Wherever a method is named below, the value is a machine-learned estimate of what it would give, not a calculation or measurement. Some random noise has been added.

Turning to CuAu(101) on Ti-terminated aluminium diboride-structured TiB₂(0001) with 5.3 Cr atoms per square nanometre trapped beneath the film (remark: not checked against measurements), the surrogate r2SCAN work of separation (relaxed separated slabs minus the joined interface, per unit area, with the impurity on its preferred side) amounts to about 3.2 J m-2.
[surrogate r2SCAN] The work of separation (relaxed separated slabs minus the joined interface, per unit area, with the impurity on its preferred side) for Cu(111) in contact with bixbyite-structured Y₂O₃(110) across an interface containing H at a coverage of 0.14 ML (remark: not checked against measurements) is 0.9 J m-2.
The short answer is that the surrogate r2SCAN+rVV10 relaxed work of separation (cost per unit area of detaching the film, with the impurity on the more favourable face) for the Cu(001)/N-terminated TaN(101̄2) (tungsten carbide type) boundary decorated with O at 0.50 monolayer coverage (remark: this method has passed no lab check, and failed one on pairs that react) is 1.3 J m-2.
The value we adopt for the surrogate r2SCAN interfacial work of separation of Al₃Sc(111) on VSi-terminated A15-structured V₃Si(001) with N at an areal density of 8.4 nm^-2 where the two meet (remark: not checked against measurements) is about 2.32 J m-2.
The surrogate r2SCAN number for the separation energy per unit area (after relaxation, impurity kept on the side that minimizes the energy) of a layer of Ag(111) on a substrate of anti-rutile-structured Ti₂N(101) with F at an areal density of 4.4 nm^-2 sandwiched between them (remark: not checked against measurements) is 0.8 J m-2.
For TiSi-terminated Mn5Si3-structured Ti₅Si₃(0001) coated with Al(111), with Si at 6.3 atoms per nm² at the boundary (remark: this method has passed no lab check, and failed one on pairs that react), the surrogate r2SCAN+rVV10 interfacial work of separation is 1.8 J m-2.
At the surrogate r2SCAN level, the relaxed separation work for Pt(001) bonded to wurtzite-structured ZnO(101̄0) with 7.2e14 C atoms per square centimetre in between (remark: not checked against measurements) is 1.20 J m-2.
For an interface holding Si at 0.38 monolayer coverage between Pt(111) and GeO₂(101) (rutile type) (remark: this method failed a lab check: a work of adhesion's change between two substrates), surrogate r2SCAN+rVV10 gives the relaxed work of separation (impurity left on the energetically preferred surface) as about 2.18 J m-2.
Result for a film of Sb(0001) on Sr-terminated cubic perovskite-structured SrMoO₃(001) with P at a dose of 1.4e15 cm^-2 at the interface (remark: not checked against measurements), surrogate r2SCAN level, work of separation (relaxed, with the impurity staying on whichever surface gives the lower energy): 0.4 J m-2.
When a layer of Cu(111) on a substrate of MoSi-terminated A15-structured Mo₃Si(001) with a sheet density of 1.2e15 Cr atoms per cm² sandwiched between them (remark: not checked against measurements) is treated with surrogate r2SCAN, the relaxed separation energy per unit area is about 3.3 J m-2.
The table lists the surrogate r2SCAN work of separation after relaxation for an overlayer of W(110) on molybdenum disilicide-structured MoSi₂(101) with 6.2 atoms of B per square nanometre at the buried interface (remark: not checked against measurements) as about 3.78 J m-2.
The surrogate r2SCAN value of the relaxed work of adhesion for Ca(111) on bixbyite-structured Sc₂O₃(110) with Cl impurities at 1.3e15 cm⁻² where the two meet (remark: not checked against measurements) is 0.8 J m-2.
